Machine-learning estimates, not calculations

Crystal  Functional  Remark  Ideal work of separation [J m-2]
LiTl (100) [Pm3̄m] on top of AlP (110) [F4̄3m]  ML-estimated r2SCAN+rVV10  this method failed a lab check: work of separation  0.97
Fm-3m Pd(110) on R3c BiAlO3(11-20)  ML-estimated r2SCAN+rVV10  this method failed a lab check: work of separation  1.77
I4/mcm Zr2Si(101) on Fm-3m CaO(100)  ML-estimated r2SCAN+rVV10  this method failed a lab check: work of separation  1.37
LiGaO₂ (100) (β-NaFeO2 type)–In (101) interface  ML-estimated r2SCAN+rVV10  this method failed a lab check: a work of adhesion's change between two substrates  1.25
Im-3m W(110) on I4/mmm Tb2O2Te(101)  ML-estimated r2SCAN+rVV10  this method failed a lab check: work of separation  1.63
MoO₂ (100) [P4₂/mnm] on top of PtF₄ (100) [Fdd2]  ML-estimated r2SCAN+rVV10  this method failed a lab check: work of separation  2.03
V₃Ge (111) [Pm3̄n] on top of PtSe₂ (0001) [P3̄m1]  ML-estimated r2SCAN+rVV10  -  2.62
Ni (100) [Fm3̄m] on top of K₂PtS₂ (001) [Immm]  ML-estimated r2SCAN+rVV10  this method failed a lab check: work of separation  0.55
BiSe₂ (101̄) [C2/m] on top of PbF₄ (001) [I4/mmm]  ML-estimated r2SCAN+rVV10  -  1.85
Cu₃Sn (100) [Pmmn] on top of Pd₂Si (112̄1) [P6̄2m]  ML-estimated r2SCAN+rVV10  -  2.67
TiC (100) [Fm3̄m] on top of Mo₃Si (100) [Pm3̄n]  ML-estimated r2SCAN+rVV10  -  2.78
ZnAl₂O₄ (110) [Fd3̄m] on top of Ga₂AsP (100) [P4̄m2] [zincblende (110)]  ML-estimated r2SCAN+rVV10  -  1.23
Pt₂Si (101) [I4/mmm] on top of Li₂ZrF₆ (101̄0) [P3̄1m]  ML-estimated r2SCAN+rVV10  this method failed a lab check: work of separation  0.36
MgS (100) [Fm3̄m] on top of TlAlF₄ (001) [P4/mmm]  ML-estimated r2SCAN+rVV10  -  0.27
YbPd (111) [Pm3̄m] on top of NaInSe₂ (011̄2) [R3̄m]  ML-estimated r2SCAN+rVV10  this method failed a lab check: work of separation  1.88
Pt(001) on TiAl-ended Ti3AlN(001) (antiperovskite structure)  ML-estimated r2SCAN+rVV10  this method has passed no lab check, and failed one on pairs that react  5.35
NbP (101) [I4₁md] on top of BaPd (111) [Cmcm]  ML-estimated r2SCAN+rVV10  -  2.51
NiSi (111) [Pnma] on top of Ni₂Ge (001) [Pnma]  ML-estimated r2SCAN+rVV10  -  4.55
P63/mmc AlTi4N3(0001) on Fd-3m Pd13Te3(111)  ML-estimated r2SCAN+rVV10  -  4.35
Cu₂GeTe₃ (010) [Imm2] on top of VRh₃ (110) [Pm3̄m]  ML-estimated r2SCAN+rVV10  -  2.56
P4/mmm NbRu(111) on Cmcm Pd3Te2(010)  ML-estimated r2SCAN+rVV10  -  3.45
Bi₂Ir₂O₇ (110) [Fd3̄m] on top of Ni₃S₂ (011̄2) [R32]  ML-estimated r2SCAN+rVV10  -  2.39
Pm-3m ScRh3(111) on Fd-3m LaRh2(111)  ML-estimated r2SCAN+rVV10  -  3.56
PdAs₂ (100) [Pa3̄] on top of HfMo₂ (100) [Fd3̄m]  ML-estimated r2SCAN+rVV10  -  3.59